Estimates for ideal, clean interfaces

[estimated r2SCAN+rVV10] Fm-3m NdSb(100) on R-3 Mo3Te4(10-11): work of interfacial separation = 0.84 J m-2
[estimated r2SCAN+rVV10] SmRh(111) with an In(101) overlayer: work of interfacial separation = 2.5 J m-2